| Formula | Symmetry | Method | Volume-specific absorption cross-section σ_abs/V of a small sphere in H₂O (400–700 nm) [μm²/μm³] |
|---|---|---|---|
| SrPt2InSb | P21/m | ML-r2SCAN | 27 |
| SrCu2As2 | P4/nmm | ML-r2SCAN | 16 |